A fitted model's guesses for known or invented materials:

We ran ML-DFT (r2SCAN) on KTl3(SeO4)2 [P-3m1] and found that its hole mass is 2.61 m_0.
We ran ML-DFT (r2SCAN) on BiSb3S6 [P21/m] and found that its hole mass is 1.31 m_0.
When MgHf(PO4)2 [C2/m] is calculated with ML-DFT (r2SCAN), the hole mass is 2.82 m_0.
We ran ML-r2SCAN+U on Na2MnCuO4 [Pc] and found that its hole mass is 6.5 m_0.
We ran ML-r2SCAN+rVV10 on FrK4Cl5 [Immm] and found that its hole mass is 2.93 m_0.
We ran ML-r2SCAN+rVV10 on CsRb2Br3 [P-3m1] and found that its hole mass is 4.1 m_0.
We ran ML-r2SCAN+rVV10 on C19Br13N3 [P-1] and found that its hole mass is 4.2 m_0.
When S4H4BrKN2O3 [P21/c] is calculated with ML-r2SCAN+rVV10, the hole mass is 8.4 m_0.
When Ba2HAsO4·6H2O [Cc] is calculated with ML-DFT (r2SCAN), the hole mass is 21.4 m_0.
We ran ML-r2SCAN+U on Sr3YCoO6 [R-3c] and found that its hole mass is 4.8 m_0.
When Mg2CuBr3 [C2/c] is calculated with ML-DFT (r2SCAN), the hole mass is 2.24 m_0.
We ran ML-r2SCAN+U on Sr3Sc2V4O16 [P63/m] and found that its hole mass is 7.5 m_0.
We ran ML-r2SCAN+rVV10 on InBrCl2 [Fddd] and found that its hole mass is 2.64 m_0.
When C2H4N4O3S [P21/c] is calculated with ML-r2SCAN+rVV10, the hole mass is 9.9 m_0.
We ran ML-DFT (r2SCAN) on Na3MoSe2S3O6 [Pnma] and found that its hole mass is 13.6 m_0.
We ran ML-r2SCAN+rVV10 on KMgSnTeSe4 [P-3] and found that its hole mass is 1.73 m_0.
We ran ML-DFT (r2SCAN) on SrSnOSe [Pbcm] and found that its hole mass is 1.07 m_0.
When Na3Ca2TcO6 [C2/m] is calculated with ML-DFT (r2SCAN), the hole mass is 8.0 m_0.
When Na2Te [Fm-3m] is calculated with ML-r2SCAN+rVV10, the hole mass is 1.87 m_0.
We ran ML-DFT (r2SCAN) on BaCaSe4O14 [P21/c] and found that its hole mass is 18.1 m_0.
We ran ML-DFT (r2SCAN) on K2BaOs2O7 [I4/mmm] and found that its hole mass is 2.36 m_0.
When TlLa(SeO4)2 [P-3m1] is calculated with ML-DFT (r2SCAN), the hole mass is 6.4 m_0.
When Ti7Ge14Pb3O48 [P1] is calculated with ML-DFT (r2SCAN), the hole mass is 8.6 m_0.
When Rb2LiCoF6 [Immm] is calculated with ML-r2SCAN+U, the hole mass is 17.7 m_0.